* MgHf2 (space group P63/mmc, #194): ML-DFT (r2SCAN) direction-averaged coefficient of linear thermal expansion (CLTE) at 300 K 8.8 10⁻⁶/K